Surrogate-model predictions for known or invented materials (not calculations)

Crystal	Space group	Case	Theory	Remark	Result
1L BiOI/Pt3Sn(111)	-	-	ML-r2SCAN+rVV10	-	unrelaxed work of separation 0.38 J/m²
Sr4GeTe5	I4cm	-	ML-r2SCAN+rVV10	-	hole mass 0.71 m_e
V4Pd5Pt4	I4/m	(130) surface	ML-PBEsol	-	surface energy 2.24 J/m2
LaS–Si(001) interface, with interfacial Cl	-	-	ML-r²SCAN	-	interface energy 0.40 J/m²
amorphous SiO2/HfO2 with a mixed-oxide dipole layer (50% Eu, 50% Sr)	-	-	ML-r²SCAN	a learned potential made the glass; this method failed a lab check; the HfO2 is largely crystalline	threshold shift -0.844 V
amorphous Sb71Al21Ti8 oxide	-	-	ML-HSE06	a learned potential made the glass	estimated gap with tail states 3.70 eV
Na7Li7V2N8	P-43m	-	ML-r2SCAN, quasi-harmonic to first order	-	mean linear thermal expansion at 300 K by r2SCAN 22.5 10⁻⁶/K
Ti3Cu3Sb4 (titanium copper antimonide)	P-3m1	-	ML-r2SCAN+rVV10	-	energy of formation -0.28 eV/atom